Estimates, from a fitted model

# ML-estimated modulus of compression [gigapascals]
PbTeO4: 78
rhombohedral AlBr2 (aluminum bromide) (R3c, #161): 9
intermetallic EuPt5: 180
Bi0.7Sm1.3Se3: 61
Nb2CTe: 140
RbPb2Cl5 (rubidium lead chloride): 19
Cu2Mo3N (copper molybdenum nitride): 270
Ca0.95Mg0.05Ni1.97As2 (calcium magnesium nickel arsenide): 80